According to ML-r²SCAN and r²SCAN+rVV10, CaZnTeS [R3m] has a total (electronic + ionic) dielectric constant of 8.8.

At the ML-r2SCAN meta-GGA level, MnIrTe [F-43m] shows an intraband plasma frequency of 4.16 eV.

At the ML-r2SCAN meta-GGA level, hydrogen in ruthenium at 600 K shows a GB segregation free energy of -0.50 eV.

According to ML-r²SCAN+rVV10, hexagonal Ti3Se4(10-10) grown on antiperovskite Sr3BiN(110) (remark: this method failed a lab check) has an interfacial work of separation of 1.34 J/m^2.

At the ML-r²SCAN+rVV10 with HSE06 band edges level, kesterite Cu2ZnGeTe4(001) with a fcc Cu(110) overlayer (remark: this method failed a lab check) shows an Ec − EF at the interface of 0.11 eV.

According to ML-r²SCAN+rVV10, Ba2 Ga1 O1 Sb1 [P2_1/m] has an effective hole mass of 0.45 m0.

According to ML-r²SCAN+rVV10, the Hf1 In3 Mg2(021) surface [Cmmm] has a surface energy σ of 1.11 J/m^2.

At the ML-r²SCAN+rVV10 level, rhombohedral Ni3C(01-12) grown on orthorhombic GeAsSe(001) (remark: this method failed a lab check) shows an interfacial work of separation of 2.04 J/m^2.

According to ML-r²SCAN+rVV10, B3 N3 Sb2 Te3 [P321] has an effective hole mass of 0.33 m0.

At the ML-HSE06 hybrid DFT level, a Dy atom occupying a Sr lattice site (Dy_Sr) in B1 Ca1 N3 Sr2 [P4/mmm] (remark: further charges may be stable; 4f levels left out) shows a donor level (+1/0) above Ev of 1.68 eV.

At the ML-r²SCAN+rVV10 level, CsNaMn2Cl6 [R3] shows an effective hole mass of 10.3 m0.

At the ML-HSE06 hybrid DFT level, Cs1 H1 Pb26 Se26 [Fm-3m] shows an estimated VBM–CBM gap of 0.82 eV.

At the ML-PBE0 level, Ba3 C3 Ge6 N10 O6 [P3] shows an electronic part of the relative permittivity (εel) of 3.21.

At the ML-r2SCAN meta-GGA level, As4 La1 Rh6 [P-6m2] shows an intraband plasma frequency of 2.75 eV.

At the ML-r2SCAN meta-GGA level, the Ag6 B8 Ta7(10-10) surface [P6/m] shows a surface energy σ of 2.14 J/m^2.

According to ML-r²SCAN+rVV10, silicon-arsenic-sulfur glass (11 at.% Si, 4 at.% As and 85 at.% S) (remark: a learned potential made the glass) has a Young's modulus of 10.6 GPa.

At the ML-r2SCAN meta-GGA level, amorphous Co58Fe21B13Bi8 (remark: a learned potential made the glass) shows a formation energy of 0.12 eV per atom.

According to ML-r²SCAN+rVV10, Ba14 Hg1 Li1 Ni6 Pd1 [Immm] has a formation enthalpy of -0.03 eV per atom.

According to ML-r2SCAN meta-GGA, Ga2 Mg1 Ru1 [Cmcm] has a formation enthalpy of -0.30 eV per atom.

According to ML-r2SCAN meta-GGA, the Mg3 O8 Pd1 Zn3(0001) surface [R-3m] has an E_vac − E_VBM of 5.55 eV.

At the ML-HSE06 hybrid DFT level, a P monovacancy (V_P) in B11 P1 Si2 [Cm] (remark: further charges may be stable) shows an acceptor ionization energy (0/−1) of 2.06 eV.

According to ML-r2SCAN meta-GGA, Al1 Fe3 Si2 [P2/m] has a bulk modulus B0 of 221 GPa.

At the ML-r²SCAN+rVV10 level, the Cs1 Ga5 S8(201) surface [C2/m] shows an E_vac − E_VBM of 5.38 eV.

At the ML-r²SCAN+rVV10 level, Ca4As3 [Cmcm] shows an estimated VBM–CBM gap of 0.00 eV.

At the ML-r2SCAN meta-GGA level, N3 Po3 Y5 [Pm] shows a r2SCAN-BTE orientationally averaged lattice thermal conductivity at room temperature in the isotopically pure limit of 2.84 W m-1 K-1.

According to ML-r2SCAN meta-GGA, Mo1 Pd3 Ti4 [Pmmm] has a formation enthalpy of -0.45 eV per atom.

According to an ML model of a dielectric-dependent hybrid with spin–orbit coupling, the β-AlGa0.5In0.5O3/β-Al0.75In0.5Ga0.75O3 heterojunction on a (−201) β-Al0.25Ga1.75O3 substrate (remark: this method failed a lab check) has a hole barrier from β-AlIn0.5Ga0.5O3 into β-Al0.75In0.5Ga0.75O3 of -0.07 eV.

According to ML-r2SCAN meta-GGA, LaIr5 on AlGaAs2(001) has an interfacial energy γ of -0.48 J/m^2.

At the ML-r2SCAN meta-GGA level, dilute-limit Al incorporation in In (indium) [P6_3/mmc] shows a heat of solution ΔH_sol from the pure element of 0.54 eV.

According to ML-r²SCAN+rVV10 with HSE06 band edges, orthorhombic CaMnO3(100) with a CaCu5-type ThIr5(10-10) overlayer (remark: this method failed a lab check) has an Ec − EF at the interface of -0.14 eV.

At the ML-r2SCAN meta-GGA level, the Al3 Ir1 La1 Ni2(310) surface [Cmcm] shows a work function φ of 3.85 eV.

According to ML-r2SCAN meta-GGA, ZnPuO4 [Pnc2] has a shear modulus of 44.2 GPa.